Machine-learning estimates.

We ran ML-r²SCAN+rVV10 on Mg₂SiSe₆Br₃ (Fmmm, #69) and found that its predicted Eg is 0.44 eV.